Compound	Space group	System	Functional	Remark	E(-1/0) - E_VBM [eV]
enargite-type Cu3PS4	-	substitutional Nb impurity at the Cu site	ML-r2SCAN with HSE06 band edges	further charges may be stable	1.56
YAlGeO5	Imm2, #44	Al vacancy	ML-r2SCAN with HSE06 band edges	further charges may be stable	1.69